Surrogate-model predictions

monoclinic HfO2 [P21/c], Te on O's site next to a vacancy of Hf
functional: ML-DFT-HSE06
binding energy (positive if they attract) (between neutral defects): 6.75 eV

4H-SiC [P63mc], B on C's site next to Hf on C's site
functional: ML-predicted DFT-HSE06
binding energy (positive if they attract) (between neutral defects): 1.65 eV

alpha-quartz silicon dioxide, K_{Si}–O_{i} complex
functional: ML-predicted DFT-HSE06
binding energy (positive if they attract) (K_Si(+1) + O_i(+1) → K_Si–O_i(+2)): 2.45 eV

α-aluminium oxide, Ga_{Al}–Nb_{Al} complex
functional: ML-estimated DFT-HSE06
binding energy (positive if they attract) (Ga_Al(0) + Nb_Al(+2) → Ga_Al–Nb_Al(+2)): 0.03 eV

gallium(III) nitride (GaN), Cd_{Ga}–Si_{N} complex
functional: ML-DFT-HSE06
binding energy (positive if they attract) (Cd_Ga(0) + Si_N(+2) → Cd_Ga–Si_N(+2)): 2.98 eV